Estimates for ideal, clean interfaces

compound  functional  work of interfacial separation [J/m²]
Im-3m Ta(111) on top of I4/mmm WSi2(001)  ML-estimated r2SCAN+rVV10  4.88
Cc Cu2SnS3(010) on top of Fdd2 Au2O3(110)  ML-estimated r2SCAN+rVV10  2.13
R-3 ScCl3(0001) on P63mc GaN(0001)B  ML-estimated r2SCAN+rVV10  0.33
Pm-3m TbHg(100) on Fm-3m Rh(100)  ML-estimated r2SCAN+rVV10  4.51